compound, symmetry, functional, imaginary part of the dielectric constant due to interband transitions at 5 eV
B2Ca2Ga4Ni12Rh, Cmm2, ML-r2SCAN, 6.35